Values estimated by a neural network for materials that may not exist.

We ran ML-r2SCAN meta-GGA on Cu<sub>2</sub>SiO<sub>4</sub> (space group P4<sub>2</sub>/mcm, No. 132) and found that its molecular-field ordering temperature is 118 K.

We ran ML-r²SCAN + spin-orbit coupling on Mg3BiSb5 (space group I212121) and found that its valence-band linear Rashba/Dresselhaus spin-splitting coefficient is 0.3140 eV Å.

We ran ML-r2SCAN meta-GGA on L12 ytterbium trialuminide and found that its product of resistivity and mean free path is 15.0 ×10⁻¹⁶ Ω m².

We ran ML-r2SCAN meta-GGA on Cs7NaSc4Bi4Se16 (space group Pm) and found that its elastic stiffness C13 is 19 GPa.

We ran ML-r²SCAN+rVV10 on La2AuSb4 (space group P-4m2) and found that its reflectance (λ = 650 nm) is 43.0 %.

We ran ML-r2SCAN meta-GGA on Er<sub>3</sub>RhZn<sub>2</sub> (space group P-3m1, No. 164) and found that its interband contribution to ε<sub>2</sub> at 3 eV is 10.8.

We ran ML-r2SCAN meta-GGA on KGa<sub>2</sub>AgS<sub>4</sub> (space group Pna2<sub>1</sub>, No. 33) and found that its estimated V(dE_g/dV) is -2.70 eV.

We ran ML-r2SCAN meta-GGA on Ba<sub>2</sub>TaN<sub>3</sub> (space group P-62m, No. 189) and found that its highest thickness coupling coefficient k_t² is 3.83 %.

When Rb2MoO4 (space group C2/m) is calculated with ML-r²SCAN + spin-orbit coupling, the coefficient α of the linear-in-k spin splitting in the conduction band is 0.0000 eV Å.

We ran ML-r²SCANh on CaCu<sub>2</sub>O<sub>2</sub> (space group Ia-3, No. 206) and found that its magnetic moment is 0.000 μ_B/atom.

We ran ML-HSE06 + spin-orbit coupling on the MgS<sub>1−x</sub>Se<sub>x</sub> (x = 0.0625)/In<sub>x</sub>Al<sub>1−x</sub>As (x = 0.25) heterojunction on In<sub>0.25</sub>Al<sub>0.75</sub>As(001) and found that its estimated bandgap of MgS<sub>0.9375</sub>Se<sub>0.0625</sub> is 4.11 eV.

We ran ML-r2SCAN meta-GGA on sodium molybdate (space group C2/m, No. 12) and found that its vibrational free energy at 200 K is 46.9 meV/atom.

When MgV<sub>4</sub>Al<sub>8</sub> (space group I4/mmm, No. 139) is calculated with ML-r2SCAN meta-GGA, the Q<sub>LSP</sub> (−ε′/ε″) at 633 nm is 0.00.

When lithium trivanadate (space group C2/m, No. 12) is calculated with ML-r²SCAN + spin-orbit coupling, the valence-band linear Rashba/Dresselhaus spin-splitting coefficient is 0.0000 eV Å.

We ran ML-r2SCAN meta-GGA on Mg<sub>3</sub>(LaO<sub>3</sub>)<sub>2</sub> (space group R-3c, No. 167) and found that its ε<sub>ion</sub> is 24.1.

We ran ML-r2SCAN meta-GGA on MgBi2Te4H2O16 (space group P21/c) (at 300 K) and found that its anharmonic linewidth/frequency (heat-capacity-weighted, %) is 3.99.